| Formula | Symmetry | Method | Shear modulus G [GPa] |
|---|---|---|---|
| Sr2TiBe6SnN8 | Pmm2 | ML-r²SCAN | 93 |
| scandium aluminum arsenide (ScAl4As5) | C2221 | ML-r2SCAN+rVV10 | 31.9 |
| sodium strontium boride (NaSrB8) | Cmmm | ML-r²SCAN | 105 |
| RhIr2Pt intermetallic | R3m | ML-r²SCAN | 154 |